# Values estimated by a neural network for materials that may not exist (not first-principles results)

crystal, symmetry, case, method, unrelaxed formation energy E_f [eV]
Mn5Sc2S8, I4/mmm, "neutral Sc vacancy, Sc-rich", ML-r²SCAN, 7